Machine-learning estimates, not calculations

At the estimated r²SCAN+rVV10 level, P63/mmc Ti(0001) with a Pm-3m Cu3Au(100) overlayer shows a work of interfacial separation of 4.34 J/m^2.

At the estimated r²SCAN+rVV10 level, Cu3Au(111) on B-ended VB2(0001) (aluminium diboride structure) (remark: this method has passed no lab check, and failed one on pairs that react) shows a work of separation (WoS) of 3.17 J/m^2.

According to estimated r²SCAN+rVV10, P63/mmc Co(0001) on Pnma IrSi(010) has a work of interfacial separation of 3.95 J/m^2.

According to estimated r²SCAN+rVV10, P213 CoSi(111) with a P63/mmc Re(10-10) overlayer has a work of interfacial separation of 4.63 J/m^2.

According to estimated r²SCAN+rVV10, I4/mcm Mo5Si3(110) with a P4/mmm CoPt(101) overlayer has a work of interfacial separation of 4.08 J/m^2.

According to estimated r²SCAN+rVV10, Ibam SiSe2(110) with a Fd-3m Si(100) overlayer has a work of interfacial separation of 0.38 J/m^2.

At the estimated r²SCAN+rVV10 level, Fm-3m LaP(100) with a Pm-3n V3Si(100) overlayer (remark: this method failed a lab check: work of separation) shows a work of interfacial separation of 2.04 J/m^2.

According to estimated r²SCAN+rVV10, P63/mmc CrSb(0001) with an I-4 Ni3P(110) overlayer has a work of interfacial separation of 2.79 J/m^2.

At the estimated r²SCAN+rVV10 level, Cmcm TiSi2(021) with a P6/mmm ThNi2(10-10) overlayer shows a work of interfacial separation of 4.55 J/m^2.

At the estimated r²SCAN+rVV10 level, P63mc BeO(10-10) with a P63/mmc Sr(10-10) overlayer (remark: this method failed a lab check: work of separation) shows a work of interfacial separation of 0.71 J/m^2.

At the estimated r²SCAN+rVV10 level, Pm-3m Cu3Au(111) with a Fm-3m Co2MnSi(111) overlayer shows a work of interfacial separation of 3.11 J/m^2.

According to estimated r²SCAN+rVV10, Ni(001) on Ti-terminated Mn5Si3-structured Ti5Si3(10−11) (remark: this method has passed no lab check, and failed one on pairs that react) has a work of separation (WoS) of 4.48 J/m^2.

According to estimated r²SCAN+rVV10, P63/mmc V2AlC(0001) with a P63/mmc Be(0001) overlayer has a work of interfacial separation of 4.78 J/m^2.

At the estimated r²SCAN+rVV10 level, TiAl(101) on rhenium trioxide-structured ReO3(110) (remark: this method has passed no lab check, and failed one on pairs that react) shows a work of separation (WoS) of 2.76 J/m^2.

According to estimated r²SCAN+rVV10, Fd-3m Co3O4(111) with a P63/mmc Os(10-11) overlayer (remark: this method failed a lab check: work of separation) has a work of interfacial separation of 3.43 J/m^2.

At the estimated r²SCAN+rVV10 level, Pna21 CdP2(100) with a Pm-3m ZrIr3(110) overlayer (remark: this method failed a lab check: work of separation) shows a work of interfacial separation of 2.96 J/m^2.